bismuth oxyiodide monolayer contacted by 1T-TaSe2 by ML-r2SCAN+rVV10 => ideal work of separation (unrelaxed) 0.24 J m⁻²
MgZrScN3 in No. 6 by ML-r2SCAN, quasi-harmonic to first order => r²SCAN orientation-averaged coefficient of linear thermal expansion at 300 K 8.2 ppm/K